{"formula": "Mg2MoN3", "sg": "Cmc21", "xc": "ML-r2SCAN", "largest shear component of the piezoelectric strain tensor [pC/N]": 27.8}
{"formula": "InGaCl₄", "sg": "P-42c, no. 112", "xc": "ML-r2SCAN", "largest shear component of the piezoelectric strain tensor [pC/N]": 41}
{"formula": "RbSmSiS₄", "sg": "P2₁2₁2₁, no. 19", "xc": "ML-r2SCAN+rVV10 and r2SCAN", "largest shear component of the piezoelectric strain tensor [pC/N]": 2.88}
{"formula": "Sc2S2O9", "sg": "C2", "xc": "ML-r2SCAN+rVV10 and r2SCAN", "largest shear component of the piezoelectric strain tensor [pC/N]": 6.0}
{"formula": "V₃ReB₈O₂₁F₇", "sg": "Fdd2, no. 43", "xc": "ML-r2SCAN+U and HSE06", "largest shear component of the piezoelectric strain tensor [pC/N]": 6.5}
{"formula": "ZnGaInTe₂Se₂", "sg": "P1, no. 1", "xc": "ML-r2SCAN+rVV10 and r2SCAN", "largest shear component of the piezoelectric strain tensor [pC/N]": 5.5}
{"formula": "BeGeP2", "sg": "P-4m2", "xc": "ML-r2SCAN+rVV10 and r2SCAN", "largest shear component of the piezoelectric strain tensor [pC/N]": 1.73}
{"formula": "La₃MnScS₇", "sg": "P6₃, no. 173", "xc": "ML-r2SCAN and HSE06", "largest shear component of the piezoelectric strain tensor [pC/N]": 43}
{"formula": "TlBiP2Se6", "sg": "P21", "xc": "ML-r2SCAN", "largest shear component of the piezoelectric strain tensor [pC/N]": 69}
{"formula": "TlPSe₂S₂", "sg": "C2, no. 5", "xc": "ML-r2SCAN+rVV10 and r2SCAN", "largest shear component of the piezoelectric strain tensor [pC/N]": 58}
{"formula": "SrZnGe2P4", "sg": "I-4", "xc": "ML-r2SCAN", "largest shear component of the piezoelectric strain tensor [pC/N]": 31.0}
{"formula": "Sn₄SiS₆", "sg": "Cc, no. 9", "xc": "ML-r2SCAN+rVV10 and r2SCAN", "largest shear component of the piezoelectric strain tensor [pC/N]": 61}
{"formula": "TlBiAs2O6", "sg": "P21", "xc": "ML-r2SCAN", "largest shear component of the piezoelectric strain tensor [pC/N]": 38}
{"formula": "Sc2Tl3Sb3As2S9", "sg": "P213", "xc": "ML-r2SCAN", "largest shear component of the piezoelectric strain tensor [pC/N]": 17.7}
{"formula": "Zn₂InFe₂₀RhO₃₂", "sg": "P1, no. 1", "xc": "ML-r2SCAN+U and HSE06", "largest shear component of the piezoelectric strain tensor [pC/N]": 2.20}
{"formula": "ZnIn₂SnSe₆", "sg": "R3, no. 146", "xc": "ML-r2SCAN", "largest shear component of the piezoelectric strain tensor [pC/N]": 14.8}
{"formula": "CrAl₄S₇", "sg": "Pmn2₁, no. 31", "xc": "ML-r2SCAN", "largest shear component of the piezoelectric strain tensor [pC/N]": 9.0}
{"formula": "VTeI", "sg": "R3m, no. 160", "xc": "ML-r2SCAN+rVV10 and HSE06", "largest shear component of the piezoelectric strain tensor [pC/N]": 7.7}
{"formula": "MgCdTeSe", "sg": "R3m, no. 160", "xc": "ML-r2SCAN", "largest shear component of the piezoelectric strain tensor [pC/N]": 7.4}
{"formula": "RbAl₂TaS₄", "sg": "Ama2, no. 40", "xc": "ML-r2SCAN+rVV10 and r2SCAN", "largest shear component of the piezoelectric strain tensor [pC/N]": 7.3}
{"formula": "K6MgZnGe2P13", "sg": "I-4", "xc": "ML-r2SCAN", "largest shear component of the piezoelectric strain tensor [pC/N]": 10.5}
{"formula": "Ba4La2ZrTa3N11", "sg": "Pmn21", "xc": "ML-r2SCAN", "largest shear component of the piezoelectric strain tensor [pC/N]": 25.8}
{"formula": "InO(OH)", "sg": "R3m, no. 160", "xc": "ML-r2SCAN+U+rVV10 and HSE06", "largest shear component of the piezoelectric strain tensor [pC/N]": 15.0}
{"formula": "Cs2Ag2SnTe4", "sg": "C222", "xc": "ML-r2SCAN+rVV10 and r2SCAN", "largest shear component of the piezoelectric strain tensor [pC/N]": 6.0}